* a-N54Ti46: ML-DFT-r2SCAN (remark: a learned potential made the glass) density 4.5 g/cm³
* a-Si0.8Ca0.2OxNy (N/(N+O) = 0.26): ML-r2SCAN with HSE06's shift (remark: a learned potential made the glass; this method failed a lab check) predicted Tauc gap 5.6 eV
* BaCu2GeS4 (space group I-42m): ML-DFT-r2SCAN mean electron effective mass 0.4 m_e
* Mg(0001) on IrSi(010) (MnP type): ML-r2SCAN+rVV10 (remark: this method failed a lab check) work of separation 2.8 J/m²
* CInV2 (space group P6_3/mmc), (0001) facet: ML-DFT-r2SCAN surface energy 1.8 J/m2
* crystalline Zr3Pb deposited on amorphous Al2O3: ML-DFT-r2SCAN (remark: a learned potential made the glass) unrelaxed work of separation 2.9 J/m²
* nickel(IV) oxide (NiO2) (space group P-3m1), O vacancy hopping, ion charge: -2, path: the easiest: ML-r2SCAN+U+rVV10 on a learned potential's paths migration barrier 2.6 eV
* Pd(001) on Ta-ended TaN(10−12) (tungsten carbide structure): ML-r2SCAN+rVV10 (remark: this method failed a lab check) work of separation 5.0 J/m²
* Cs3Mo4O13F·3H2O (space group P-1): ML-DFT-r2SCAN hole mass 25 m_e
* Se16Sn8Cu8BiP31 (space group P1), (02-3) surface: ML-DFT-r2SCAN surface energy 0.4 J/m2
* Si3B3O9N (space group P-6c2): ML-r2SCANh (remark: without LO-TO splitting) highest zone-center phonon frequency 1533 cm-1
* CoNiO8P2 (space group P2_1/m): ML-r2SCAN+U formation energy -1.9 eV/atom
* AuCTi3 (space group Pm-3m), migration of the C interstitial, path: the easiest: ML-r2SCAN on a learned potential's paths migration barrier 1.5 eV
* a-Ge0.37Hf0.36Bi0.27O1.865: ML-r2SCAN with HSE06's shift (remark: a learned potential made the glass; this method failed a lab check) predicted Tauc gap 4.2 eV
* trigermanium tetranitride (Ge3N4) (space group P6_3/m): ML-r2SCAN, quasi-harmonic to first order mean linear thermal expansion at 300 K by r2SCAN 2 10⁻⁶/K
* a-Hf0.4Si0.37La0.18Nb0.05O1.935: ML-r2SCAN+rVV10 (remark: a learned potential made the glass) formation energy -3.4 eV/atom
* AlLu deposited on amorphous HfO2: ML-DFT-r2SCAN (remark: a learned potential made the glass; this method failed a lab check) effective work function 3.3 eV
* Ca4SiO2 (space group Cmmm): ML-DFT-r2SCAN bulk modulus 62 GPa
* BiRh2 (space group C2/m): ML-r2SCAN+rVV10 plasma frequency 3.3 eV
* In2Te9Zn7 (space group P-3m1): ML-DFT-HSE06 predicted band gap 0.1 eV
* interface of LaAl0.5Sc0.5O3 with Ba0.5Pb0.5Sn0.25Ti0.75O3, coherently strained to (001)-oriented PbHf0.75Ti0.25O3: an ML model of a dielectric-dependent hybrid+SOC (remark: this method failed a lab check) electron barrier from the first layer into the second -2.8 eV
* TaSn2 contact to GaN(10-10): ML-DFT-r2SCAN interface energy 1.3 J/m²
* Br16H2Mg9O2Se24W12 (space group P3): ML-DFT-HSE06 predicted band gap 1.8 eV
* GaHf4NbO12 (space group P2_1): ML-DFT-HSE06 predicted band gap 4.7 eV